Estimates, from a fitted model

# ML-estimated band-gap energy [eV]; ML-estimated volume per atom [Å³/atom]; ML-estimated Debye temperature [K]; ML-estimated modulus of compression [GPa]
Na2CuC2 | 2.35, 18.26, 305, 32.1
Ho3CuSiSe7 | 2.02, 22.6, 239, 66
GePRh | 0.74, 15.24, 438, 167
Tl4V2S11 | 1.52, 24.8, 165, 23.9
Ho2ZnGe4O12 | 4.88, 13.02, 420, 129
SmNb2BiO8 | 3.44, 13.40, 365, 130
Ba0.87La0.13FeO2.9 | 1.37, 12.96, 433, 131
SrZnSnSe4 | 2.13, 28.2, 204, 32.1
Li8SnO5.94Se0.06 | 5.17, 8.89, 664, 86
MnZn0.06Co1.94F6 | 5.62, 12.10, 408, 94
Ge0.16Pb0.84S | 1.28, 26.2, 178, 35.0
Cs6ScAgTe2I18 | 1.46, 44.1, 105, 12.5
Mg0.99Ga0.01O | 7.68, 9.25, 943, 163
Li2Be4Fe4O11 | 2.21, 9.12, 640, 151
K2Hg3Ge1.9Sn0.1S8 | 2.67, 25.8, 174, 24.7
Ba3V3IO10 | 2.59, 17.82, 283, 50.0
Al0.86Ga0.14N | 5.50, 10.59, 870, 204
CsAu(BrO3)4 | 2.76, 16.91, 186, 18.9
Sr3Mg2Sc2S2O5 | 3.59, 15.15, 459, 96
CrAgTe2 | 0.04, 25.0, 143, 45.6
Cs0.68Rb0.32SnI3 | 1.37, 44.5, 115, 13.4
V1.92Mo0.08O3 | 0.54, 9.97, 590, 193
GeSe3 | 1.79, 27.2, 170, 15.6
CuHgTeCl | 1.86, 26.0, 138, 34.6
Ag2Si2S8Hg3 | 2.34, 22.4, 193, 41.2
La5As2Se9Br3 | 1.90, 27.8, 209, 43.0
BaSnS3 | 1.69, 24.7, 269, 53
Nd(InSe2)3 | 0.99, 25.9, 206, 50
RbCu2B3S7 | 2.30, 20.3, 247, 25.9
K2CdBiHS4 | 2.14, 25.2, 187, 21.9
WO2.6F0.4 | 3.41, 13.08, 352, 120
ZnSnSe2 | 1.22, 25.4, 206, 37.9